Surrogate-model predictions

## zinc-blende SiGe, substitutional boron on the silicon site adjacent to a sodium interstitial defect, modeled as an ordered alloy
ML-HSE06 results
pairing energy (isolated defects minus complex) for neutral pair from neutral constituents: 1.44 eV

## MgO (magnesium monoxide), substitutional aluminum on the magnesium site adjacent to substitutional hafnium on the magnesium site
surrogate HSE06 results
pairing energy (isolated defects minus complex) for EF at the CBM: 0.39 eV

## GaN (gallium mononitride), substitutional sulfur on the nitrogen site adjacent to a gallium vacancy defect
estimated HSE06 results
pairing energy (isolated defects minus complex) for EF at the VBM: 1.11 eV

## 4H-carborundum, substitutional boron on the silicon site adjacent to substitutional zirconium on the carbon site
ML-HSE06 results
pairing energy (isolated defects minus complex) for neutral pair from neutral constituents: 3.11 eV

## baddeleyite (zirconium(IV) oxide), substitutional gallium on the zirconium site adjacent to a manganese interstitial defect
ML-HSE06 results
pairing energy (isolated defects minus complex) for Ga_Zr⁰ + Mn_i⁺⁴ ⇌ (Ga_Zr–Mn_i)⁺⁴: 1.07 eV

## sphalerite (zinc monosulfide), substitutional boron on the zinc site adjacent to substitutional boron on the zinc site
ML-HSE06 results
pairing energy (isolated defects minus complex) for neutral pair from neutral constituents: 1.43 eV

## α-quartz SiO2 in P3221, As on Si's site next to Hf on Si's site
estimated HSE06 results
pairing energy (isolated defects minus complex) for As_Si⁻¹ + Hf_Si⁰ ⇌ (As_Si–Hf_Si)⁻¹: 0.81 eV

## InGaZnO4 (indium gallium zinc oxide) in P2/m, #10, substitutional lithium on the gallium site adjacent to an iron interstitial defect, modeled as an ordered alloy
ML-HSE06 results
pairing energy (isolated defects minus complex) for neutral pair from neutral constituents: 5.26 eV

## rutile tin(IV) oxide, substitutional iron on the tin site adjacent to substitutional sulfur on the oxygen site
surrogate HSE06 results
pairing energy (isolated defects minus complex) for Fe_Sn⁰ + S_O⁰ ⇌ (Fe_Sn–S_O)⁰: 0.37 eV

## β-trisilicon tetranitride, substitutional silver on the silicon site adjacent to a silicon vacancy defect
ML-HSE06 results
pairing energy (isolated defects minus complex) for EF at midgap: -0.09 eV

## hexagonal La2O3 in P-3m1, Al on La's site next to interstitial Mn
ML-HSE06 results
pairing energy (isolated defects minus complex) for Al_La⁺¹ + Mn_i⁺⁶ ⇌ (Al_La–Mn_i)⁺⁷: 0.94 eV

## h-boron nitride in P63/mmc, #194, substitutional beryllium on the boron site adjacent to substitutional gallium on the boron site
estimated HSE06 results
pairing energy (isolated defects minus complex) for Be_B⁻¹ + Ga_B⁰ ⇌ (Be_B–Ga_B)⁻¹: -0.05 eV